Estimated by a model fitted to DFT

c-silicon, vanadium interstitial neighboring the Si self-interstitial by estimated hybrid DFT (HSE06) => binding energy for neutral defects (> 0 is attractive) 2.46 eV
HfO2 in Pca21, As_O–V_O complex carrying total charge -1, polar orthorhombic by ML-estimated r2SCAN => hopping barrier for long-range diffusion 3 eV
4H-SiC, complex of a cobalt interstitial and a lithium interstitial by surrogate HSE06 => binding energy (positive if they attract) (between neutral defects) 1.32 eV
monoclinic ZrO2, Ba_Zr-Na_Zr pair by estimated HSE06 => pair binding energy at total charge -1 1.72 eV